## InGaAs (In content 37.5%)/In$_{0.8125}$Al$_{0.1875}$As$_{0.75}$P$_{0.25}$ interface, (001) orientation, at the in-plane lattice constant of GaAs
ML-HSE06+SOC results
remark: this method failed a lab check
conduction band step from In$_{0.375}$Ga$_{0.625}$As to In$_{0.8125}$Al$_{0.1875}$As$_{0.75}$P$_{0.25}$: 0.12 eV

## MgSSe (Se content 12.5%)/Si$_{0.0625}$Ge$_{0.90625}$Sn$_{0.03125}$ interface, (001) orientation, at the in-plane lattice constant of GaAs
ML-HSE06+SOC results
remark: this method failed a lab check
conduction band step from MgS$_{0.875}$Se$_{0.125}$ to Si$_{0.0625}$Ge$_{0.90625}$Sn$_{0.03125}$: -0.48 eV

## InAlAs (In content 93.75%)/In$_{0.625}$Al$_{0.375}$As$_{0.8125}$Sb$_{0.1875}$ interface, (001) orientation, at the in-plane lattice constant of Al$_{0.75}$Ga$_{0.25}$Sb
ML-HSE06+SOC results
remark: this method failed a lab check
conduction band step from In$_{0.9375}$Al$_{0.0625}$As to In$_{0.625}$Al$_{0.375}$As$_{0.8125}$Sb$_{0.1875}$: 0.41 eV

## In$_{0.9375}$Al$_{0.0625}$As$_{0.9375}$Sb$_{0.0625}$/In$_{0.125}$Al$_{0.125}$Ga$_{0.75}$Sb interface, (110) orientation, at the in-plane lattice constant of InP
ML-HSE06+SOC results
remark: this method failed a lab check
conduction band step from In$_{0.9375}$Al$_{0.0625}$As$_{0.9375}$Sb$_{0.0625}$ to In$_{0.125}$Al$_{0.125}$Ga$_{0.75}$Sb: 0.69 eV